README: all listed values are machine-learned estimates of what the stated method would give and should not be cited as calculations or measurements. Some random noise has been added.

Within the ML-r2SCAN+rVV10 approximation, the interfacial work of separation for Pd(111) on HfO2(210) (polar orthorhombic hafnia structure) with 12.3 atoms of Si per square nanometre trapped beneath the film (remark: this method failed a lab check: a work of adhesion's change between two substrates) takes the value 1.29 J/m2.
Q: What is the ML-r2SCAN work of separation after relaxation for an overlayer of In(101) on TiSi(210) (FeB structure) with 2/3 ML of N at the buried interface (remark: not checked against measurements)? A: about 0.9 J/m2.
For the Pd(001)/Sr-ended SrSnO3(010) (orthorhombic perovskite structure) boundary decorated with Mg impurities at 1.2e15 cm⁻² (remark: this method failed a lab check: a work of adhesion's change between two substrates), ML-r2SCAN+rVV10 gives the work of separation as 1.4 J/m².
Turning to Ca occupying one Si site and an interstitial B atom side by side in 4H-SiC, the ML-HSE06 neutral-state binding energy amounts to 4.0 eV.
With ML-HSE06, the defect-pair binding energy (all species neutral, positive for attraction) for substitutional N on the Ge site and interstitial vanadium side by side in SiGe is 2.8 eV.
Q: What is the ML-r2SCAN interface segregation energy (lowest-energy interface site minus semiconductor bulk site) for Te at a site normally held by Si at the interface of Os (hcp) on Si(110) (remark: an idealized interface)? A: about -1.4 eV.
For reference, the ML-HSE06 interstitial trapping energy for a single B interstitial held at a complex of one vacancy and four B on adjoining lattice sites in Si (remark: all defects neutral) is 3.9 eV.
The ML-HSE06 pair binding strength (energy by which the neutral pair lies below its separate neutral constituents) for interstitial Ag next to Pt occupying one Si site in silicon is 1.8 eV.
We consider substitutional Se on the S site next to a single O atom replacing S in bulk 2H-WS2, for which the ML-HSE06 pair dissociation energy (energy needed to split the neutral pair into isolated neutral defects) is 0.74 eV.
ML-HSE06 | Ni on the Cu sublattice with C occupying one Cu site as its nearest neighbour in cuprite Cu2O | neutral complex binding energy | 1.3 eV
For fluorite CaF2 with the P_F substitutional defect sitting right next to the H-on-F substitution, the neutral-pair binding energy expected from ML-HSE06 is 2.0 eV.
Modelling the CaSi/Si(110) interface with interstitial H (remark: an idealized interface) with ML-r2SCAN, one finds that the bulk-to-interface segregation energy is -1.6 eV.
Question: For a cluster of three Mg substituted next to a vacancy in Si (Fd-3m) after capturing a single Mo interstitial, what is the interstitial detachment energy (cost of moving the added interstitial far from the cluster, all species neutral) in ML-HSE06? Answer: 2.5 eV.
We consider the Mo(110)/Pd-ended PdCoO2(0001) (delafossite structure) interface after the addition of 5.8 atoms of B per square nanometre (remark: not checked against measurements), for which the ML-r2SCAN relaxed work of separation (cost per unit area of detaching the film, with the impurity on the more favourable face) is 4.63 J/m².
The pair binding energy (energy of the isolated neutral defects minus that of the neutral pair) for Be occupying one Ge site next to the Zn_Ge substitutional defect in SiGe, ordered as zinc blende (the real alloy is random), according to ML-HSE06, is about 0.61 eV.
Based on ML-r2SCAN, the bulk-to-interface segregation energy for the amorphous SnO2/Si(001) interface with the P_Si substitutional defect (remark: an idealized interface; a learned potential made the glass) is estimated at -1.10 eV.
In the ML-r2SCAN description of Zr at an interstitial site at an interface site in the ScGe/Si(001) stack (remark: an idealized interface), the segregation energy (minimum dopant energy over interface sites minus its energy within the semiconductor) is -2.7 eV.
